Machine-learning estimates, not calculations

Formula & Theory & Remark & Result \\
\hline
Cu(111) [Fm-3m]/CaBr₂(100) [Pnnm] interface & surrogate r2SCAN+rVV10 & this method failed a lab check: work of separation & work per unit area to separate the interface into two free surfaces 0.44 J m⁻² \\
ZnSiO₃(100) [C2/c]/B₆O(0001) [R-3m] interface & surrogate r2SCAN+rVV10 & - & work per unit area to separate the interface into two free surfaces 2.33 J m⁻² \\
VRh₃(110) [Pm-3m]/MgSiN₂(010) [Pna2₁] interface & surrogate r2SCAN+rVV10 & this method failed a lab check: work of separation & work per unit area to separate the interface into two free surfaces 2.52 J m⁻² \\
PtSe₂(0001) [P-3m1]/Al(100) [Fm-3m] interface & surrogate r2SCAN+rVV10 & - & work per unit area to separate the interface into two free surfaces 0.71 J m⁻² \\
V₃B₂(100) [P4/mbm]/Fe(110) [Im-3m] interface & surrogate r2SCAN+rVV10 & - & work per unit area to separate the interface into two free surfaces 5.09 J m⁻² \\
Pb(111) in contact with ZnGa₂O₄(001) & surrogate r2SCAN+rVV10 & this method failed a lab check: a work of adhesion's change between two substrates & reversible work per unit area to separate the interface into two free surfaces 0.83 J m⁻² \\
Ba₂ZrS₄(001) [I4/mmm]/NaF(100) [Fm-3m] interface & surrogate r2SCAN+rVV10 & - & work per unit area to separate the interface into two free surfaces 0.35 J m⁻² \\
DyH₂(111) [Fm-3m]/Ge₂As₂Te₅(0001) [P-3m1] interface & surrogate r2SCAN+rVV10 & this method failed a lab check: work of separation & work per unit area to separate the interface into two free surfaces 1.04 J m⁻² \\